Q: What does ML-r2SCAN meta-GGA give for Ba3Rh7Ga2 (space group R-3m)?
A: The Debye temperature is 270 K.

Q: What does ML-r2SCAN meta-GGA give for LaY5Ni3Ge5Mo2 (space group R3m)?
A: The Debye temperature is 345 K.

Q: What does ML-r2SCAN meta-GGA give for Al2Pt7Sc4 (space group Pbam)?
A: The Debye temperature is 289 K.

Q: What does ML-r2SCAN meta-GGA give for IrNi3 (space group I4/mmm)?
A: The Debye temperature is 423 K.

Q: What does ML-r2SCAN meta-GGA give for CuPt8 (space group I4/mmm)?
A: The Debye temperature is 270 K.

Q: What does ML-r2SCAN+rVV10 give for C5H8O5Zn (space group P21/c)?
A: The Debye temperature is 381 K.

Q: What does ML-r2SCAN meta-GGA give for CoPdYBa (space group C222)?
A: The Debye temperature is 179 K.

Task: estimate the ML-r2SCAN meta-GGA result for AgPt5S (space group P4/mmm).
Answer: Debye temperature 237 K